Surrogate-model predictions

I-4 ZnIn2Se4(001) on I-42d MgGeAs2(100); estimated r2SCAN+rVV10; interfacial work of separation: 1.62 J m-2
I4/mmm TaNi2(112) on P63mc GaN(10-10); estimated r2SCAN+rVV10 (remark: this method failed a lab check: work of separation); interfacial work of separation: 2.88 J m-2
SiTe₂(0001)/Ti₅Si₃(0001); estimated r2SCAN+rVV10; interfacial work of separation: 2.72 J m-2
ZrMo₂(110)/hexagonal CdSe(112̄0); estimated r2SCAN+rVV10 (remark: this method failed a lab check: work of separation); interfacial work of separation: 2.03 J m-2
ScB₂(112̄0)/Ra(110); estimated r2SCAN+rVV10; interfacial work of separation: 1.65 J m-2
Sr₄As₂O(101)/Na₂Se(111); estimated r2SCAN+rVV10; interfacial work of separation: 0.63 J m-2
LaRh(010)/tetragonal HfO₂(100); estimated r2SCAN+rVV10 (remark: this method failed a lab check: work of separation); interfacial work of separation: 1.34 J m-2
P63mc PbI2(0001) [4H polytype] on I41/amd NbBO4(110); estimated r2SCAN+rVV10; interfacial work of separation: 0.19 J m-2